Machine-learning estimates, not calculations

estimated r2SCAN+rVV10 predicts that Sr(111) on MoC(10−11) (tungsten carbide structure) (remark: this method has passed no lab check, and failed one on pairs that react) has a work of separation (WoS) of 2.1 J m-2.
estimated r2SCAN+rVV10 predicts that cubic TbMg(100) grown on cubic LuRh2(111) has a work of interfacial separation of 3.6 J m-2.
estimated r2SCAN+rVV10 gives the CuZn(110)/niobium disilicide (11−21) interface (remark: this method has passed no lab check, and failed one on pairs that react) a work of separation (WoS) of 2.8 J m-2.
estimated r2SCAN+rVV10 gives cubic Nb3Pt(111) grown on cubic tantalum carbide (100) a work of interfacial separation of 3.4 J m-2.